These calculated values have been blurred a little, so none is exact

formula, symmetry, system, theory, remark, result
bixbyite In2O3, -, nearest-neighbor pair of Zn at an In site and substitutional Mg on the In sublattice, approximate HSE06, -, equilibrium binding energy at mid-gap 0.06 eV
orthorhombic Si2N2O, -, B substituting for Si next to an O atom occupying a N site, approximate HSE06, -, "energy lowering upon pairing, B_Si(0) + O_N(+1) → B_Si–O_N(+1) 1.04 eV"
β-Ga2O3, C2/m, In_Ga substitutional defect paired with a vacancy on the O sublattice at nearest-neighbour distance, approximate HSE06, -, fixed-charge binding energy for In_Ga(0) + v_O(0) → In_Ga–v_O(0) 0.19 eV
germanium, -, Si_Ge-Li_i pair, approximate HSE06, -, binding energy (positive if they attract) (between neutral defects) 0.13 eV
monoclinic HfO2, -, Lu_Hf-Mg_Hf pair, approximate HSE06, the host may rearrange around Lu_Hf–Mg_Hf(-1), complex binding energy for total charge -1 -0.04 eV
4H-SiC, -, Al_Si-N_C complex, approximate HSE06, -, binding energy (positive if they attract) (Al_Si(-1) + N_C(+1) → Al_Si–N_C(0)) 0.99 eV
zinc-blende GaP, -, substitutional Zn on the Ga site adjacent to Si at a site normally held by Ga, approximate HSE06, -, binding energy of the neutral pair 2.47 eV
silicon, -, Te on the Si sublattice and a single As atom replacing Si on neighbouring sites, approximate HSE06, -, neutral complex dissociation energy 0.89 eV
zinc-blende GaAs, -, complex of the Cu_Ga substitutional defect and As occupying one Ga site at nearest-neighbour separation, approximate HSE06, -, "binding energy, neutral complex from neutral partners 1.49 eV"
"Hf0.5Zr0.5O2 in hafnia's polar orthorhombic form, with Hf and Zr in alternate (001) planes", -, La-on-Hf substitution with interstitial H as its nearest neighbour, approximate HSE06, -, binding energy (attraction positive) for La_Hf(-1) + H_i(-1) → La_Hf–H_i(-2) 0.96 eV
hexagonal La2O3, -, Si_La-O_i pair, approximate HSE06, -, association energy for Si_La(+1) + O_i(0) → Si_La–O_i(+1) -0.43 eV
diamond (C), -, Si in place of one C atom beside a B_C substitution, approximate HSE06, -, binding energy of the pair in charge state -1 -1.13 eV
anatase (TiO2), -, F_O substitutional defect next to Mg substituting for Ti, approximate HSE06, -, E_B (neutral) 2.46 eV
monoclinic ZrO2, -, vacancy on the O sublattice in the first coordination shell of substitutional Si on the Zr site, approximate HSE06, -, neutral binding energy 0.59 eV
"hafnon, HfSiO4", -, Al on Si's site next to B on Si's site, approximate HSE06, Al_Si–B_Si can rearrange into a lower defect, binding energy in the neutral charge state 0.51 eV
cubic Y2O3, -, silicon substituting for yttrium beside silicon on the yttrium site, approximate HSE06, the host may rearrange around Si_Y–Si_Y(-2); some electrons of Si_Y(-2) may be the host's own, binding energy (Fermi level at the conduction band's bottom) 0.78 eV